| compound | space group | functional | v$_{m}$ [km s⁻¹] |
|---|---|---|---|
| Ba$_{3}$(BO$_{3}$)$_{2}$ | Pnnm | ML-r²SCAN | 2.55 |
| Zn$_{2}$In$_{6}$GaPt$_{6}$ | P3 | ML-r²SCAN | 2.09 |
| Zn$_{2}$MnZrO$_{6}$ | P2$_{1}$/c | ML-r2SCAN+U | 4.44 |
| Ca$_{2}$NCu$_{3}$ | R-3m | ML-r²SCAN | 3.19 |
| Mg$_{14}$InSi$_{7}$Ni$_{16}$ | I4/mmm | ML-r²SCAN | 3.78 |
| Hf$_{15}$MgFe$_{2}$SbN$_{13}$ | P1 | ML-r²SCAN | 3.55 |
| LaCRhGe$_{2}$ | I-4m2 | ML-r²SCAN | 3.20 |
| HfTaMn$_{2}$ | P4/mmm | ML-r²SCAN | 2.94 |